# A fitted model's guesses for real and hypothetical materials

ML-DFT (r2SCAN) gives TbFe4Ge2 (P42/mnm) a bulk modulus of 122 GPa.
ML-r2SCAN+rVV10 predicts that a ZrSiS contact to monolayer ZrNCl has a unrelaxed work of separation of 0.24 J/m².
ML-DFT (r2SCAN) gives NiRe on amorphous Al2O3 (remark: a learned potential made the glass) a unrelaxed work of separation of 1.68 J/m².
ML-DFT (r2SCAN) predicts that BaCa2Te3Mo3O18 (P-421m) has a bulk modulus of 48.1 GPa.
ML-DFT (r2SCAN) gives the (0001) surface of Na2LiLa3S6 (R-3) an ionization energy of 4.73 eV.
ML-DFT (r2SCAN) gives the HfRh/a-HfSiO$_4$ interface (remark: a learned potential made the glass) a unrelaxed work of separation of 2.36 J/m².
ML-r2SCAN+rVV10 with HSE06 band edges gives AlF$_3$ (10$\bar{1}$4) [R$\bar{3}$c] covered by BaF$_2$ (110) [Fm$\bar{3}$m], lattice match 2 a valence offset (film less substrate) of 2.36 eV.
ML-r2SCAN+rVV10 gives trigonal PbNa$_2$S$_2$ (P$\bar{3}$) a mean lattice thermal conductivity with one isotope of each element at 300 K by the Boltzmann equation in r2SCAN of 1.11 W/(m K).
ML-DFT (r2SCAN) gives monoclinic TaMgYSrO$_6$ (P2$_1$) a hole mass of 5.2 m_e.
ML-DFT (r2SCAN) predicts that triclinic NbDy$_3$K$_2$O$_{11}$ (P$\bar{1}$) has a hole mass of 6.2 m_e.
ML-DFT (r2SCAN) predicts that a-Ge$_{0.65}$Ga$_{0.23}$W$_{0.12}$O$_2$ (remark: a learned potential made the glass) has a static dielectric constant of 6.94.
ML-DFT (r2SCAN) gives the (0001) surface of Ba12Ta11Si24Pt3 (P63/m) an adsorption energy of H by r2SCAN of -0.63 eV.
ML-DFT (r2SCAN) gives monoclinic TaBiO$_4$ (C2/c) a hole mass of 1.23 m_e.
ML-r2SCAN+rVV10 gives monoclinic La$_4$PTeSe$_2$ (P2/m) (remark: without LO-TO splitting) a highest zone-center phonon frequency of 226 cm-1.
ML-r2SCAN+rVV10 gives monoclinic MgRb$_2$GeTe$_4$ (C2/c) a bulk modulus of 17.8 GPa.
ML-HSE06+SOC predicts that the junction between ZnCdSe (18.75% Zn) and Hg$_{0.4375}$Cd$_{0.5625}$S$_{0.6875}$Te$_{0.3125}$, pseudomorphic on ZnTe(001) (remark: this method failed a lab check) has a hole barrier from the first layer into the second of -0.35 eV.
ML-r2SCAN+rVV10 with HSE06 band edges gives Cu$_2$ZnSnS$_4$ (100) [I$\bar{4}$] covered by CuInS$_2$ (110) [I$\bar{4}$2d] a valence offset (film less substrate) of 0.07 eV.
ML-r2SCAN+rVV10 predicts that the (01-13) surface of Cs2Ni (P-3m1) has a work function of 1.91 eV.
ML-r2SCAN+D3 gives amorphous Ga11Ge7As82 (remark: a learned potential made the glass) a predicted gap without tail states of 1.45 eV.
ML-r2SCAN with HSE06 band edges gives a hafnium monovacancy (v$_{\mathrm{Hf}}$) in tetragonal V$_2$HfCaO$_8$ (I$\bar{4}$m2) (Δμ at the growth limit of lowest defect ΔH$_f$) (remark: further charges may be stable) a formation energy with Fermi level in mid gap of 6.94 eV.
ML-r2SCAN+rVV10 predicts that R-3m RbTbSe2(0001) on R-3 CaSnF6(11-20), fit 2 (remark: this method failed a lab check) has a work of separation of 0.35 J/m².
ML-r2SCAN+U predicts that rhombohedral ZrCuF$_6$ (R3m) (remark: without LO-TO splitting) has a highest zone-center phonon frequency of 644 cm-1.
ML-G0W0 with spin-orbit coupling predicts that KRb7MnPb7F24 (P1) has a predicted band gap of 5.12 eV.
ML-DFT (r2SCAN) predicts that the CaSi/a-SiO$_2$ interface (remark: a learned potential made the glass) has a unrelaxed work of separation of 2.01 J/m².
ML-r2SCAN+U+rVV10 predicts that CaTiFe2Cl11 (Fmmm) has a hole mass of 15.0 m_e.
ML-DFT (r2SCAN) gives orthorhombic Hf$_2$YTlSe$_6$ (Cmc2$_1$) a shear modulus of 16.7 GPa.
ML-r2SCAN+U predicts that the tetragonal CoGdSrO$_4$(103) surface (I4mm) has a surface energy of 1.61 J/m2.
ML-r2SCAN+rVV10 with HSE06 band edges gives HfRu (100) [Pm$\bar{3}$m] on a Te (10$\bar{1}$0) [P3$_1$21] substrate (remark: this method failed a lab check) an electron barrier of 0.35 eV.
ML-r2SCAN+U+rVV10 and HSE06 predicts that orthorhombic NiGaCrCe$_2$O$_7$ (Pna2$_1$) has an electronic permittivity of 4.54.
ML-DFT (r2SCAN) predicts that Zr5Ir4Ga (P4/mmm) has a predicted band gap of 0.00 eV.
ML-r2SCAN+U predicts that orthorhombic NiInTi$_2$Hf$_2$O$_{10}$ (Cmcm) (remark: without LO-TO splitting) has a highest zone-center phonon frequency of 802 cm-1.
ML-r2SCAN+rVV10 gives orthorhombic GaSr$_2$SbS$_5$ (Pnma) a mean electron effective mass of 0.64 m_e.